Approximate values from a learned model for materials that may not exist.

[an ML model of the study of adsorption in HSE06 (starting from r2SCAN+rVV10's structures)] Cr [P63/mmc], (0001)-oriented surface: adsorption energy of O by HSE06 = -1.92 eV
[ML-RPBE] Zr2Ir3Mg [P63/mmc], (10-12)-oriented surface: adsorption energy of CO by RPBE = -2.11 eV
[an ML model of the study of adsorption in HSE06+D4 (starting from r2SCAN's structures)] BeScAlO4 [Pnma], (230)-oriented surface: adsorption energy of F by HSE06+D4 = 0.26 eV
[ML-BEEF-vdW, on RPBE's structures] Mg14NbSb [P-6m2], (11-22)-oriented surface: adsorption energy of COOH by BEEF-vdW = -1.60 eV
[ML-RPBE] Zr6Ni3Au8 [Ibca], (110)-oriented surface: adsorption energy of H by RPBE = -0.52 eV
[ML-RPBE] Er6Sc3Zn2Pd9 [Pm-3m], (111) surface: adsorption energy of O by RPBE = -2.28 eV
[ML-r²SCAN] Ti4Sr2ON [R-3m], (01-18)-oriented surface: adsorption energy of OOH by r2SCAN = 1.03 eV
[ML-r²SCAN] NaIrCdH6 [F-43m], (111)-oriented surface: adsorption energy of H by r2SCAN = 0.56 eV
[an ML model of the study of adsorption in HSE06 (starting from r2SCAN+rVV10's structures)] TbFe4Ti8 [I4/mmm], (100)-oriented surface: adsorption energy of O by HSE06 = -3.40 eV
[an ML model of the study of adsorption in HSE06 (starting from r2SCAN's structures)] NiFeSi [Pnma], (102) surface: adsorption energy of O by HSE06 = -0.47 eV
[ML-r²SCAN] MgSi2O5 [Cmcm], (110) surface: adsorption energy of Cl by r2SCAN = 0.78 eV
[ML-BEEF-vdW, on RPBE's structures] Ba10LaY2Ta8AlO29 [I-4m2], (100)-oriented surface: adsorption energy of CO by BEEF-vdW = -1.79 eV
[ML-RPBE] Dy3Ti5Al3Co2 [P3m1], (0001)-oriented surface: adsorption energy of O by RPBE = -2.87 eV
[an ML model of the study of adsorption in HSE06 (starting from r2SCAN+rVV10's structures)] MgSiP2 [I-42d], (110)-oriented surface: adsorption energy of CO by HSE06 = -0.50 eV
[ML-RPBE] Mg2NiAl [Fm-3m], (110)-oriented surface: adsorption energy of CH3 by RPBE = 0.80 eV
[ML-r²SCAN] Nb6ReAu [Pm-3], (201)-oriented surface: adsorption energy of O by r2SCAN = -2.69 eV
[an ML model of the study of adsorption in HSE06+D4 (starting from r2SCAN's structures)] ZnGeTe2 [Pm], (012)-oriented surface: adsorption energy of H by HSE06+D4 = 0.73 eV
[ML-r²SCAN] Ti2V5W5Cd6 [P4mm], (100)-oriented surface: adsorption energy of O by r2SCAN = -2.58 eV
[ML-RPBE] Pt2Pd5Te [Pbam], (110) surface: adsorption energy of OOH by RPBE = 3.90 eV
[an ML model of the study of adsorption in HSE06 (starting from r2SCAN's structures)] BaMg5Sc8Ga2 [Im-3m], (321)-oriented surface: adsorption energy of CO by HSE06 = -3.14 eV
[an ML model of the study of adsorption in HSE06 (starting from r2SCAN's structures)] Sr3Au3Pt2 [Cmcm], (023)-oriented surface: adsorption energy of HCOO by HSE06 = -2.75 eV
[ML-RPBE] WPt3Cu2 [P4/mmm], (110) surface: adsorption energy of OH by RPBE = -0.38 eV
[an ML model of the study of adsorption in HSE06 (starting from r2SCAN+rVV10's structures)] Er3Pt2Si3 [Cmcm], (001)-oriented surface: adsorption energy of S by HSE06 = -2.75 eV
[ML-r²SCAN] Ag3TaTe4 [P-43m], (100) surface: adsorption energy of O by r2SCAN = 1.29 eV